Crystal	Theory	Remark	CBO (insulator relative to the semiconductor) [eV]
a-Tm₀.₈Nb₀.₂O₁.₇–single-layer WSe₂ interface	ML-r2SCAN with hybrid band edges	a learned potential made the glass; this method failed a lab check; 4f levels left out	1.84